Surrogate-model predictions

zinc-blende GaAs, W interstitial migration, q=+4 by surrogate HSE06 => migration barrier 1.91 eV
SiC (P63mc), As migration by the vacancy mechanism, 4H, on Si's site, paired with a vacancy of Si, charge -1 by ML-predicted HSE06 => migration barrier 4.17 eV
orthorhombic Si$_{2}$N$_{2}$O, vacancy-assisted diffusion of substitutional C on N sites, q=+2 by surrogate r2SCAN => migration barrier 3.67 eV
zinc-blende BN, vacancy-assisted diffusion of substitutional Se on N sites, q=0 by estimated r2SCAN => migration barrier 7.74 eV
rock-salt MgO, Nb interstitial migration, q=+5 by surrogate r2SCAN => migration barrier 3.57 eV
zinc-blende AlAs, vacancy-assisted diffusion of substitutional Mo on Al sites, q=-2 by estimated r2SCAN => migration barrier 2.17 eV
rutile TiO$_{2}$, F interstitial migration, q=+1 by ML-estimated r2SCAN => migration barrier 1.55 eV
zinc-blende BAs, vacancy-assisted diffusion of substitutional Lu on B sites, q=+1 by ML-estimated HSE06 => migration barrier 3.96 eV
Y2O3 (Ia-3), Cl migration by the vacancy mechanism, bixbyite, on O's site, paired with a vacancy of O, charge +1 by ML-estimated HSE06 => migration barrier 2.79 eV
tetragonal SnO, Mn interstitial migration, q=+1 by ML-predicted r2SCAN => migration barrier 0.68 eV
C54 TiSi$_{2}$, vacancy-assisted diffusion of substitutional C on Si sites by estimated r2SCAN => migration barrier 0.95 eV
zinc-blende ZnS, vacancy-assisted diffusion of substitutional Zr on Zn sites, q=0 by ML-r2SCAN => migration barrier 1.68 eV
La2O3 (P-3m1), Pd migration by the interstitial mechanism, hexagonal, charge +2 by ML-predicted r2SCAN => migration barrier 1.58 eV
TiC (Fm-3m), F migration by the interstitial mechanism, rock-salt by estimated r2SCAN => migration barrier 2.93 eV
bulk 2H-WSe$_{2}$, Cr interstitial migration, q=+1 by ML-HSE06 => migration barrier 0.92 eV
diamond-cubic C, Ti interstitial migration, q=+2 by ML-estimated r2SCAN => migration barrier 2.38 eV